glassy As–Te–Se (21 at.% As, 48 at.% Te and 31 at.% Se) by ML-r2SCAN+rVV10 (remark: a learned potential made the glass) → density 5.15 g/cm³
glassy InTiOx (In:Ti = 95:5) by ML-r2SCAN+rVV10 (remark: a learned potential made the glass) → density 6.77 g/cm³
glassy In0.49Sn0.34W0.17Ox by ML-r2SCAN+rVV10 (remark: a learned potential made the glass) → density 6.82 g/cm³
glassy aluminum silicon oxynitride (Al0.76Si0.24O0.777N0.562) by ML-r2SCAN+rVV10 (remark: a learned potential made the glass) → density 3.06 g/cm³